# Predictions of a model fitted to DFT (not first-principles results)

Mg3GeO5 (R3m)
functional: ML-HSE
refractive index: 1.72

BaCrF$_6$ (C2/m)
functional: ML-HSE
refractive index: 1.600